Estimates from a network trained on simulations for known or invented materials.

- N10 Na1 Pr3 Th6 in Immm: ML-HSE06 (remark: 4f levels left out) estimated bandgap energy 0.00 eV
- amorphous SiO$_{2}$/HfO$_{2}$ with a mixed-oxide dipole layer (75% Ac, 25% Y): ML-r2SCAN (remark: a learned potential made the glass; this method failed a lab check; the HfO2 is largely crystalline) ΔVt -0.562 V
- C$_{14}$H$_{16}$N$_{2}$O$_{6}$Ni in P$\bar{1}$: ML-r2SCAN+rVV10 m$_{h}$* 9.6 mₑ
- H$_{20}$C$_{18}$O$_{7}$ in I$\bar{4}$2m: ML-r2SCAN (remark: without LO-TO splitting) highest Γ-point phonon frequency 3280 cm-1
- Cr3 Ge2 Mg1 Mn1 O14 in Pnma, absolute temperature 300 K: ML-r2SCAN+U κ$_{L}$ (isotopically pure) 5.1 W/m·K
- In1 Li1 O8 Rh4 in F$\bar{4}$3m: ML-r2SCAN estimated bandgap energy 1.07 eV
- interface of AgTaO$_{3}$ with La$_{0.5}$Bi$_{0.5}$ScO$_{3}$, strained to SrTiO$_{3}$ (001): an ML model of a dielectric-dependent hybrid + SOC (remark: this method failed a lab check) valence-band edge of AgTaO$_{3}$ above that of La$_{0.5}$Bi$_{0.5}$ScO$_{3}$ -0.23 eV
- P21/m ZrSe3(001) on Pnnm RuSb2(010): ML-r2SCAN+rVV10 (remark: this method failed a lab check) work of separation per unit area 0.33 J/m^2